Estimates for ideal, clean interfaces

face-centered cubic platinum(100)/cubic Laves phase NdPt2(110) junction; estimated r2SCAN+rVV10; work per unit area to separate the interface into two free surfaces 4.07 J m-2
P63/mmc Hf3Al3C5(0001) on P63mc MoN(11-20); estimated r2SCAN+rVV10; work per unit area to separate the interface into two free surfaces 3.56 J m-2
orthorhombic SrSn(001)/tetragonal molybdenum disilicide (101) junction; estimated r2SCAN+rVV10; work per unit area to separate the interface into two free surfaces 1.57 J m-2
P63/mmc Ta2GaC(0001) on I4/mcm Pt3Ge(101); estimated r2SCAN+rVV10; work per unit area to separate the interface into two free surfaces 5.35 J m-2